{"compound": "Ta₀.₈Zr₀.₂O₂.₄/SiGe₃ interface", "method": "ML-r2SCAN with hybrid band edges", "remark": "a learned potential made the glass; this method failed a lab check", "conduction band offset (CBO, Ta₀.₈Zr₀.₂O₂.₄ minus SiGe₃) [eV]": 1.31}
{"compound": "B₀.₈Si₀.₂O₁.₆/4H-SiC interface", "method": "ML-r2SCAN with hybrid band edges", "remark": "a learned potential made the glass; this method failed a lab check", "conduction band offset (CBO, B₀.₈Si₀.₂O₁.₆ minus 4H-SiC) [eV]": 3.73}